Zr2TiN2 (space group Pbam, #55) / ML-r²SCAN / plasma energy ħω_p (r2SCAN) 3.1 eV